About these data: all values are estimated by a machine-learned model of the named method and are neither calculated nor measured. Some random noise has been added.

We consider Al(001) on ReB2(10-10) with a sheet density of 1.1e15 Zr atoms per cm² trapped beneath the film (remark: not checked against measurements), for which the surrogate r2SCAN meta-GGA interfacial work of separation is 3.1 J/m².
The predicted relaxed adhesion energy (work per area to split the interface, minimized over which surface keeps the impurity) for Au(111) bonded to SrF2(111) with Cl impurities at 8.9e14 cm⁻² in between (remark: not checked against measurements), using surrogate r2SCAN meta-GGA, is about 0.1 J/m².
Property: relaxed film-substrate work of separation; system: Ta2O5(100) covered first with 8.7 atoms/nm² of F and then with Ru(0001) (remark: this method failed a lab check: a work of adhesion's change between two substrates); surrogate r2SCAN+rVV10 value: 0.85 J/m².
In the surrogate r2SCAN meta-GGA description of the Cu(001)/C-terminated WC(0001) boundary decorated with 6.8e14 F atoms per square centimetre (remark: not checked against measurements), the impurity-modified work of separation is 1.3 J/m².
Note that the surrogate r2SCAN+rVV10 relaxed work of separation for the Mo(110)/ScPO4(100) interface after the addition of 10.5 atoms/nm² of F (remark: this method failed a lab check: a work of adhesion's change between two substrates) is 0.53 J/m².
For Co(0001)/MoSi2(001) with an amount of Cl equivalent to 0.67 ML between film and substrate (remark: not checked against measurements), the work of adhesion (energy per area to part the interface into relaxed surfaces, leaving the impurity where the energy is lower) at the surrogate r2SCAN meta-GGA level of theory is about 1.9 J/m².
Note on the Rh(111)/IrO2(110) boundary decorated with N at 6.7 atoms per nm² (remark: not checked against measurements): impurity-modified work of separation with surrogate r2SCAN meta-GGA is 1.1 J/m².
